Machine-learning estimates, not calculations

Pt(111) on BeO(11−20) (wurtzite structure) by estimated r2SCAN+rVV10 (remark: this method failed a lab check: a work of adhesion's change between two substrates) => work of separation 0.86 J/m²
NbSe2 (0001)/B6P (0001) junction by estimated r2SCAN+rVV10 (remark: this method failed a lab check: work of separation) => work of separation 1.75 J/m²